compound & functional & remark & mass density (ρ) [g/cm^3] \\
\hline
amorphous Si$_{0.47}$Y$_{0.41}$Al$_{0.12}$O$_{0.645}$N$_{0.727}$ & ML-r²SCAN+rVV10 & a learned potential made the glass & 4.01 \\
amorphous Si71B17C6Ti6 oxynitride with 22% N & ML-r²SCAN+rVV10 & a learned potential made the glass & 2.45 \\